Surrogate-model predictions for known or invented materials (not first-principles results):

ML-r2SCAN run on a-SiO₂/(Gd,Ho)Ox/a-HfO₂ (Gd:Ho = 50:50 in the interlayer) (remark: a learned potential made the glass; this method failed a lab check; the HfO2 is largely crystalline) finished: gate threshold voltage shift = -0.389 V
ML-r2SCAN run on a-SiO₂/(P,Ca)Ox/a-HfO₂ (P:Ca = 75:25 in the interlayer) (remark: a learned potential made the glass; this method failed a lab check; the HfO2 is largely crystalline) finished: gate threshold voltage shift = -0.546 V
ML-r2SCAN run on a-SiO₂/(Pm,Ca)Ox/a-HfO₂ (Pm:Ca = 75:25 in the interlayer) (remark: a learned potential made the glass; this method failed a lab check; the HfO2 is largely crystalline) finished: gate threshold voltage shift = -0.666 V
ML-r2SCAN run on a-SiO₂/(C,Lu)Ox/a-HfO₂ (C:Lu = 75:25 in the interlayer) (remark: a learned potential made the glass; this method failed a lab check; the HfO2 is largely crystalline) finished: gate threshold voltage shift = -0.460 V